Surrogate-model predictions

Compound  Method  Remark  Result
hexagonal WC(11$\bar{2}$0) on a tetragonal Cu$_2$CdSnS$_4$(103) substrate  ML-predicted r2SCAN+rVV10  this method failed a lab check: work of separation  ideal work of separation (W$_{sep}$) 2.54 J/m^2
cubic SrTl(110) on a tetragonal FePt(001) substrate  ML-predicted r2SCAN+rVV10  -  ideal work of separation (W$_{sep}$) 2.64 J/m^2
orthorhombic AlO$_2$H(100) on a cubic PbS(100) substrate  ML-predicted r2SCAN+rVV10  -  ideal work of separation (W$_{sep}$) 0.43 J/m^2
cubic HoRh(111) on a cubic YbPd(111) substrate  ML-predicted r2SCAN+rVV10  -  ideal work of separation (W$_{sep}$) 3.36 J/m^2
Pm-3m Cu3Au(100) on Fm-3m Cu(111)  ML-predicted r2SCAN+rVV10  -  ideal work of separation (W$_{sep}$) 3.57 J/m^2
hexagonal BaAgP(0001) on a cubic PbSe(111) substrate  ML-predicted r2SCAN+rVV10  -  ideal work of separation (W$_{sep}$) 1.67 J/m^2
hexagonal Hf$_5$Si$_3$(0001) on a rhombohedral La$_2$GeI$_2$(0001) substrate  ML-predicted r2SCAN+rVV10  this method failed a lab check: work of separation  ideal work of separation (W$_{sep}$) 1.08 J/m^2
cubic Pd$_3$Sn(111) on a monoclinic MoO$_2$(10$\bar{1}$) substrate  ML-predicted r2SCAN+rVV10  -  ideal work of separation (W$_{sep}$) 1.19 J/m^2
hexagonal Ru(10$\bar{1}$0) on a cubic LaMg(100) substrate  ML-predicted r2SCAN+rVV10  -  ideal work of separation (W$_{sep}$) 3.68 J/m^2
cubic Ir(110) on a rhombohedral MgAl$_2$Se$_4$(0001) substrate  ML-predicted r2SCAN+rVV10  this method failed a lab check: work of separation  ideal work of separation (W$_{sep}$) 1.14 J/m^2
hexagonal Hf(10$\bar{1}$0) on a trigonal SrSb$_2$O$_6$(10$\bar{1}$1) substrate  ML-predicted r2SCAN+rVV10  this method failed a lab check: work of separation  ideal work of separation (W$_{sep}$) 4.22 J/m^2
tetragonal FePt(101) on a rhombohedral TeO$_3$(01$\bar{1}$2) substrate  ML-predicted r2SCAN+rVV10  this method failed a lab check: work of separation  ideal work of separation (W$_{sep}$) 2.45 J/m^2
R-3m PdCoO2(01-12) on P63/mmc MnBi(10-10)  ML-predicted r2SCAN+rVV10  -  ideal work of separation (W$_{sep}$) 1.77 J/m^2
Fm-3m Cu(111) on Pm-3m CsPbF3(110)  ML-predicted r2SCAN+rVV10  this method failed a lab check: work of separation  ideal work of separation (W$_{sep}$) 0.56 J/m^2
hexagonal NdGa$_2$(10$\bar{1}$1) on an orthorhombic TaIrTe$_4$(001) substrate  ML-predicted r2SCAN+rVV10  -  ideal work of separation (W$_{sep}$) 0.9 J/m^2
cubic CoSi(111) on a tetragonal TaNi$_2$(112) substrate  ML-predicted r2SCAN+rVV10  -  ideal work of separation (W$_{sep}$) 4.66 J/m^2
Al(001) bonded to berlinite-type AlPO$_4$(10$\bar{1}$2)  ML-predicted r2SCAN+rVV10  this method failed a lab check: a work of adhesion's change between two substrates  separation work 0.71 J/m^2
cubic VIr$_3$(111) on a cubic Pb(111) substrate  ML-predicted r2SCAN+rVV10  -  ideal work of separation (W$_{sep}$) 2.56 J/m^2
cubic HoMg(110) on a rhombohedral GaGeTe(0001) substrate  ML-predicted r2SCAN+rVV10  this method failed a lab check: work of separation  ideal work of separation (W$_{sep}$) 1.11 J/m^2
P63/mmc NiSb(10-10) on R-3m CuInO2(01-12)  ML-predicted r2SCAN+rVV10  this method failed a lab check: work of separation  ideal work of separation (W$_{sep}$) 0.64 J/m^2
trigonal Ag$_2$F(01$\bar{1}$1) on a cubic NaI(110) substrate  ML-predicted r2SCAN+rVV10  this method failed a lab check: work of separation  ideal work of separation (W$_{sep}$) 0.9 J/m^2
cubic ScAs(100) on a hexagonal Ta$_2$AlC(0001) substrate  ML-predicted r2SCAN+rVV10  -  ideal work of separation (W$_{sep}$) 3.23 J/m^2
monoclinic MoO$_2$(100) on a hexagonal Al$_5$C$_3$N(0001) substrate  ML-predicted r2SCAN+rVV10  this method failed a lab check: work of separation  ideal work of separation (W$_{sep}$) 1.52 J/m^2
Li(110) bonded to M′-fergusonite-type YTaO$_4$(010)  ML-predicted r2SCAN+rVV10  this method failed a lab check: a work of adhesion's change between two substrates  separation work 1.18 J/m^2
Os(0001) on PbF2(111) (fluorite structure)  ML-predicted r2SCAN+rVV10  this method failed a lab check: a work of adhesion's change between two substrates  separation work 1.04 J/m^2
hexagonal NiSb(0001) on a cubic SiC$_2$N$_4$(110) substrate  ML-predicted r2SCAN+rVV10  this method failed a lab check: work of separation  ideal work of separation (W$_{sep}$) 0.61 J/m^2
cubic Th(111) on a trigonal ThCu$_2$P$_2$(0001) substrate  ML-predicted r2SCAN+rVV10  this method failed a lab check: work of separation  ideal work of separation (W$_{sep}$) 2.39 J/m^2
Ga(010) bonded to CrB-type TaB(101)  ML-predicted r2SCAN+rVV10  this method has passed no lab check, and failed one on pairs that react  separation work 2.85 J/m^2
tetragonal YSi$_2$(101) on an orthorhombic TiGe$_2$(111) substrate  ML-predicted r2SCAN+rVV10  -  ideal work of separation (W$_{sep}$) 2.1 J/m^2
cubic Fe$_3$Si(110) on a hexagonal Zr(0001) substrate  ML-predicted r2SCAN+rVV10  -  ideal work of separation (W$_{sep}$) 3.88 J/m^2
trigonal TiSe$_2$(0001) on a cubic GeTe(111) substrate  ML-predicted r2SCAN+rVV10  this method failed a lab check: work of separation  ideal work of separation (W$_{sep}$) 0.37 J/m^2
tetragonal CrO$_2$(110) on a tetragonal NbAs(001) substrate  ML-predicted r2SCAN+rVV10  -  ideal work of separation (W$_{sep}$) 3.67 J/m^2